compound  symmetry  functional  effective mass of a hole (m*h) [m₀]
TbAl3Cl12  P3_112  ML-r2SCAN+rVV10  23
Cs2Ba2HgSeS3  Ima2  ML-r2SCAN+rVV10  1.6
SrZn7Mn7TiO24  R3m  ML-r2SCAN+U  4
LiPbVO4  P2_1/m  ML-r2SCAN+rVV10  2.1
Cs3Ba2NpGeO7  I4_1/a  ML-DFT-r2SCAN  16
Rb4Y3InO8  R-3m  ML-DFT-r2SCAN  2.3
C12H7Cl2NO6  Pc  ML-r2SCAN+rVV10  8
Cs3AuSe2  R-3c  ML-r2SCAN+rVV10  4
Ca3Sc3CdI9Cl8  R-3m  ML-r2SCAN+rVV10  1.7
WTiO5  C2/c  ML-DFT-r2SCAN  2.2
CsTlBaF6  P312  ML-DFT-r2SCAN  13
Li4CrSbO6  C2  ML-r2SCAN+U  11